Surrogate-model predictions for real and hypothetical materials (not simulated directly):

ML-HSE run on TiCrGa2F13 (space group R3, #146) finished: estimated band gap Eg = 5.01 eV